Properties predicted by machine learning for materials that may not exist (not simulated directly):

[an ML model of the study of a defect (r2SCAN+rVV10, against HSE06's band edges, with one trapped carrier's self-interaction removed)] tetragonal Cd₃GeTe₄ in #121, Hᵢ center (remark: further charges may be stable): defect's formation energy in mid-gap, under the growth that favours it = 1.41 eV
[ML-r2SCAN with HSE06 band edges] rhombohedral Ba₂Zr₇O₁₆ in #148, V_Zr center, under the most favorable growth conditions for the defect (remark: further charges may be stable): formation energy with Fermi level in mid gap = 2.68 eV